Estimates for ideal, clean interfaces

Crystal & Functional & Work of separation [J/m²] \\
\hline
cubic NiAl (110)/cubic DyH₂ (111) & estimated r²SCAN+rVV10 & 1.92 \\